{"compound": "Mn₅Pt₆Zn", "space_group": "Cmmm", "method": "ML-r²SCAN", "remark": "probably metallic, and in good metals electrons carry most of the heat", "minimum lattice thermal conductivity [W/(m K)]": 0.9}
{"compound": "KLiS₂", "space_group": "P6̄2m", "method": "ML-r2SCAN+rVV10", "electron mass (along c) [m_e]": 0.24}
{"compound": "PtRhScSn", "space_group": "F4̄3m", "method": "ML-r²SCAN", "resistivity times mean free path [×10⁻¹⁶ Ω m²]": 10}
{"compound": "CsInCl2", "space_group": "P213", "method": "ML-r2SCAN+rVV10", "cohesive energy [eV/atom]": 3.2}
{"compound": "P63mc MoN(10-10) on Fd-3m Si(111)", "method": "ML-r2SCAN+rVV10", "interface dipole [eV]": -0.2}
{"compound": "B₉HfMo₄Si₂Zr₂", "space_group": "P6/mmm", "method": "ML-r²SCAN", "rms Fermi velocity [×10⁵ m/s]": 4.7}
{"compound": "Ca2Sc5Rh2N9", "space_group": "P4/mmm", "method": "ML-r²SCAN", "cohesive energy [eV/atom]": 5.7}
{"compound": "BaIO₆Sc", "space_group": "P312", "system": "V(O)× defect, O-rich regime", "method": "ML-r²SCAN", "change of net moment [μB]": 0.0}